A fitted model's guesses for real and hypothetical materials

We ran ML-r2SCAN+rVV10 on a learned potential's paths on interstitial Te (Teᵢ) diffusion in CsTe₆U₂ (Amm2) (path: the easiest) and found that its migration energy ΔEm is 0.27 eV.
When Ba migration by the vacancy mechanism in Ba2As2O7 (Cmc21) (charge: 2, path: the easiest) is calculated with ML-HSE06 on a learned potential's paths, the migration energy ΔEm is 1.01 eV.
When vacancy-mediated Se self-diffusion in BaMnSe₃Zn (Cc) (ion charge: -2, path: the easiest) is calculated with ML-r2SCAN+rVV10 on a learned potential's paths, the migration energy ΔEm is 0.91 eV.
We ran ML-r2SCAN+U on a learned potential's paths on vacancy-mediated O self-diffusion in B₂Mn₂O₇ (Fd3̄m) (ion charge: -2, path: the easiest) and found that its migration energy ΔEm is 1.30 eV.
When interstitial Cd (Cdᵢ) diffusion in CdDy₃Hg₄ (P4/mmm) (path: the easiest) is calculated with ML-r2SCAN on a learned potential's paths, the migration energy ΔEm is 0.22 eV.
When vacancy-mediated Sc self-diffusion in InSc₃Se₆ (P2) (ion charge: 1, path: the easiest) is calculated with ML-HSE06 on a learned potential's paths, the migration energy ΔEm is 1.14 eV.
We ran ML-r2SCAN on a learned potential's paths on interstitial Tl (Tlᵢ) diffusion in TiTl₂ (Cmcm) (path: the easiest) and found that its migration energy ΔEm is 0.09 eV.
When N migration by the vacancy mechanism in CaScSn3N3 (P4/nmm) (path: the easiest) is calculated with ML-r2SCAN on a learned potential's paths, the migration energy ΔEm is 1.15 eV.
We ran ML-r2SCAN on a learned potential's paths on interstitial Zn (Znᵢ) diffusion in HgO₃Zn₂ (R3̄m) (ion charge: 2, path: the easiest) and found that its migration energy ΔEm is 0.51 eV.
We ran ML-HSE06 on a learned potential's paths on Be migration by the vacancy mechanism in MgBeTe2 (P1) (charge: 2, path: the easiest) and found that its migration energy ΔEm is 1.12 eV.
We ran ML-r2SCAN on a learned potential's paths on vacancy-mediated F self-diffusion in F₆GeZn (P2₁) (ion charge: -1, path: the easiest) and found that its migration energy ΔEm is 0.50 eV.
We ran ML-r2SCAN on a learned potential's paths on O migration by the vacancy mechanism in RuPt3O8 (Immm) (path: the easiest) and found that its migration energy ΔEm is 2.39 eV.
We ran ML-HSE06 on a learned potential's paths on interstitial Ba (Baᵢ) diffusion in monoclinic Ba₂CoO₇Si₂ (ion charge: 1, path: the easiest) and found that its migration energy ΔEm is 0.99 eV.
When interstitial Ge (Geᵢ) diffusion in Ge₇Ru₅ (I4mm) (path: the easiest) is calculated with ML-r2SCAN on a learned potential's paths, the migration energy ΔEm is 0.48 eV.
We ran ML-r2SCAN+rVV10 on a learned potential's paths on interstitial P (Pᵢ) diffusion in Al₃BP₄ (P4̄3m) (path: the easiest) and found that its migration energy ΔEm is 1.00 eV.
We ran ML-r2SCAN+U on a learned potential's paths on vacancy-mediated F self-diffusion in Al₆B₃FIn₃NaO₃₀Si₆ (R3m) (ion charge: -1, path: the easiest) and found that its migration energy ΔEm is 4.26 eV.
When interstitial Y (Yᵢ) diffusion in Y (Im3̄m) (path: the easiest) is calculated with ML-r2SCAN on a learned potential's paths, the migration energy ΔEm is 0.15 eV.
When vacancy-mediated Ta self-diffusion in AlO₆Sr₂Ta (P4/mmm) (ion charge: 2, path: the easiest) is calculated with ML-HSE06 on a learned potential's paths, the migration energy ΔEm is 3.67 eV.
We ran ML-HSE06 on a learned potential's paths on vacancy-mediated Cu self-diffusion in As₆BeCu₂S₁₂ (P4₂/mbc) (ion charge: 2, path: the easiest) and found that its migration energy ΔEm is 0.93 eV.
We ran ML-r2SCAN+rVV10 on a learned potential's paths on vacancy-mediated In self-diffusion in CuInS₅Zn₃ (P1) (ion charge: 2, path: the easiest) and found that its migration energy ΔEm is 1.31 eV.
We ran ML-HSE06 on a learned potential's paths on vacancy-mediated Sr self-diffusion in CuO₁₀Si₄Sr (P4/ncc) (ion charge: 2, path: the easiest) and found that its migration energy ΔEm is 2.79 eV.
When Ni migration by the interstitial mechanism in Ni3C (Pm-3m) (charge: 1, path: the easiest) is calculated with ML-r2SCAN on a learned potential's paths, the migration energy ΔEm is 0.68 eV.
We ran ML-r2SCAN on a learned potential's paths on Pt migration by the vacancy mechanism in NiPt3 (P63/mmc) (path: the easiest) and found that its migration energy ΔEm is 1.08 eV.
When interstitial Ag (Agᵢ) diffusion in AgInS₂ (R3̄m) (path: the easiest) is calculated with ML-r2SCAN on a learned potential's paths, the migration energy ΔEm is 0.08 eV.
We ran ML-HSE06 on a learned potential's paths on Au migration by the interstitial mechanism in AuVSi2O6 (C2/c) (charge: 1, path: the easiest) and found that its migration energy ΔEm is 0.60 eV.
We ran ML-HSE06 on a learned potential's paths on interstitial Mg (Mgᵢ) diffusion in chalcopyrite GeMgP₂ (ion charge: 2, path: the easiest) and found that its migration energy ΔEm is 0.45 eV.
We ran ML-r2SCAN+rVV10 on a learned potential's paths on vacancy-mediated Be self-diffusion in BeS₃Si (C222₁) (ion charge: 3, path: the easiest) and found that its migration energy ΔEm is 1.32 eV.
We ran ML-r2SCAN+rVV10 on a learned potential's paths on As migration by the interstitial mechanism in CaAl2As2 (R-3m) (path: the easiest) and found that its migration energy ΔEm is 0.72 eV.
We ran ML-r2SCAN on a learned potential's paths on vacancy-mediated Y self-diffusion in O₇PaY₃ (C222₁) (ion charge: 3, path: the easiest) and found that its migration energy ΔEm is 2.44 eV.
When vacancy-mediated Al self-diffusion in AgAl₂NaS₄ (Pc) (ion charge: 1, path: the easiest) is calculated with ML-HSE06 on a learned potential's paths, the migration energy ΔEm is 1.05 eV.
We ran ML-HSE06 on a learned potential's paths on Ga migration by the interstitial mechanism in Ga4SbAs3 (P-43m) (charge: 3, path: the easiest) and found that its migration energy ΔEm is 0.70 eV.
When interstitial Ba (Baᵢ) diffusion in Ba₃CaO₉Ta₂ (P6₃/mmc) (ion charge: 2, path: the easiest) is calculated with ML-r2SCAN on a learned potential's paths, the migration energy ΔEm is 0.53 eV.